Properties predicted by machine learning (not simulated directly).

- bismuth triiodide (BiI3) (No. 148), terbium substituting for bismuth: ML-HSE06 (remark: further charges may be stable; 4f levels left out) transition level above valence band (+1/0) 0.15 eV
- calcium metagermanate (CaGeO3) (No. 62), gadolinium substituting for calcium: ML-r2SCAN with HSE06 band edges (remark: further charges may be stable; 4f levels left out) transition level above valence band (+1/0) 3.92 eV